Estimated by a model fitted to DFT

{"formula": "NiGe(011) (Pnma) on YSi2(11-20) (P6/mmm)", "xc": "ML-estimated r2SCAN+rVV10", "separation work [J/m²]": 1.71}
{"formula": "Cmcm TiSi2(021) on P63/mmc Zr2N2S(0001)", "xc": "ML-estimated r2SCAN+rVV10", "remark": "this method failed a lab check: work of separation", "separation work [J/m²]": 1.33}
{"formula": "Er(10-10) (P63/mmc) on FePt(101) (P4/mmm)", "xc": "ML-estimated r2SCAN+rVV10", "separation work [J/m²]": 3.7}
{"formula": "W(110)/Mo-terminated SrMoO3(001) interface", "xc": "ML-estimated r2SCAN+rVV10", "remark": "this method has passed no lab check, and failed one on pairs that react", "ideal work of separation (W_sep) [J/m²]": 3.18}
{"formula": "Ni2Si(100) (Pnma) on Pb(111) (Fm-3m)", "xc": "ML-estimated r2SCAN+rVV10", "separation work [J/m²]": 2.26}
{"formula": "CaF2(111) (Fm-3m) on Li2Se(111) (Fm-3m)", "xc": "ML-estimated r2SCAN+rVV10", "separation work [J/m²]": 0.34}
{"formula": "Fe(110) (Im-3m) on TaO2(110) (P42/mnm)", "xc": "ML-estimated r2SCAN+rVV10", "separation work [J/m²]": 2.31}
{"formula": "Fm-3m CaF2(111) on P-3m1 Pr2O2S(0001)", "xc": "ML-estimated r2SCAN+rVV10", "separation work [J/m²]": 1.52}
{"formula": "CoSn(0001) (P6/mmm) on FeGa3(111) (P42/mnm)", "xc": "ML-estimated r2SCAN+rVV10", "remark": "this method failed a lab check: work of separation", "separation work [J/m²]": 3.07}
{"formula": "P-421m BaTe3(100) on F-43m AgI(111)B", "xc": "ML-estimated r2SCAN+rVV10", "separation work [J/m²]": 0.36}
{"formula": "Cu3Sn(100) (Pmmn) on Li(111) (Im-3m)", "xc": "ML-estimated r2SCAN+rVV10", "separation work [J/m²]": 1.86}
{"formula": "Au(110) (Fm-3m) on Li3NbO4(100) (I-43m)", "xc": "ML-estimated r2SCAN+rVV10", "remark": "this method failed a lab check: work of separation", "separation work [J/m²]": 0.63}
{"formula": "Pm-3m ScPt3(100) on Pna21 CdP2(100)", "xc": "ML-estimated r2SCAN+rVV10", "remark": "this method failed a lab check: work of separation", "separation work [J/m²]": 2.09}
{"formula": "HfB2(10-11) (P6/mmm) on Cu(111) (Fm-3m)", "xc": "ML-estimated r2SCAN+rVV10", "separation work [J/m²]": 3.45}
{"formula": "Zr(0001) on LaOBr(001) (matlockite structure)", "xc": "ML-estimated r2SCAN+rVV10", "remark": "this method failed a lab check: a work of adhesion's change between two substrates", "ideal work of separation (W_sep) [J/m²]": 0.8}
{"formula": "P63/mmc Ho(10-11) on Fd-3m TiW(110) [bcc (110)]", "xc": "ML-estimated r2SCAN+rVV10", "separation work [J/m²]": 3.2}
{"formula": "Pt2Ge3(001) (Pnma) on FePd(101) (P4/mmm)", "xc": "ML-estimated r2SCAN+rVV10", "separation work [J/m²]": 2.64}
{"formula": "DyH2(111) (Fm-3m) on V3B4(001) (Immm)", "xc": "ML-estimated r2SCAN+rVV10", "separation work [J/m²]": 2.73}
{"formula": "W2C(101) (Pbcn) on CaH2(001) (Pnma)", "xc": "ML-estimated r2SCAN+rVV10", "remark": "this method failed a lab check: work of separation", "separation work [J/m²]": 2.65}
{"formula": "YF3(101) (Pnma) on RbTmS2(0001) (R-3m)", "xc": "ML-estimated r2SCAN+rVV10", "separation work [J/m²]": 0.37}
{"formula": "Pd(111)/zinc blende-structured BN(110) interface", "xc": "ML-estimated r2SCAN+rVV10", "remark": "this method failed its lab check", "ideal work of separation (W_sep) [J/m²]": 1.79}
{"formula": "P21/m ZrS3(001) on Ia-3 Lu2O3(110)", "xc": "ML-estimated r2SCAN+rVV10", "separation work [J/m²]": 0.6}
{"formula": "P41212 Ti5Si4(100) on Pnma SrGd2O4(100)", "xc": "ML-estimated r2SCAN+rVV10", "remark": "this method failed a lab check: work of separation", "separation work [J/m²]": 1.96}
{"formula": "Pm-3m Ba3SnO(100) on R-3m KNdS2(10-14)", "xc": "ML-estimated r2SCAN+rVV10", "remark": "this method failed a lab check: work of separation", "separation work [J/m²]": 0.75}